Output of a DFT surrogate for known or invented materials (not first-principles results):

Calculations on Ir₅NiZnAlMn (space group #119) with ML-r2SCAN meta-GGA yield a formation energy per atom of -0.4 eV/atom.
Calculations on W₄VSe₁₀ (space group #160) with ML-r2SCAN+rVV10 yield a formation energy per atom of -0.7 eV/atom.
With ML-r2SCAN meta-GGA, we obtain for RaTiMn6Fe3F24 (space group Cmc21) a formation energy per atom of -3.0 eV/atom.
With ML-GGA-PBEsol, we obtain for Ti₂ScO₄ (space group #65) a formation energy per atom of -3.1 eV/atom.
With ML-r2SCAN meta-GGA, we obtain for Sn₄Ta₃HfSb₃Te (space group #99) a formation energy per atom of -0.2 eV/atom.
With ML-r2SCAN meta-GGA, we obtain for Pt₂Pd₃Mn₂ (space group #12) a formation energy per atom of -0.4 eV/atom.
With ML-DFT-LDA, we obtain for NbSc₂N (space group #71) a formation energy per atom of -1.0 eV/atom.
Calculations on Nb₁₄TaSi (space group #123) with ML-r2SCAN meta-GGA yield a formation energy per atom of -0.1 eV/atom.
With ML-r2SCAN meta-GGA, we obtain for Au₆Ca₂Ba (space group #71) a formation energy per atom of -0.7 eV/atom.
Calculations on Cr₁₁SnB₂Mo₃C₃ (space group #5) with ML-r2SCAN meta-GGA yield a formation energy per atom of 0.0 eV/atom.
With ML-r2SCAN+U, we obtain for CrMgF₄ (space group #15) a formation energy per atom of -3.3 eV/atom.
With ML-r2SCAN meta-GGA, we obtain for Sr₂GeSiAs₄ (space group #15) a formation energy per atom of -0.7 eV/atom.